YC2/Ga2AsP (110) interface; ML-DFT-r2SCAN; interfacial energy γ -0.2 J/m^2
Tl in Rh at 800 K; ML-DFT-r2SCAN; free energy of grain boundary segregation -0.8 eV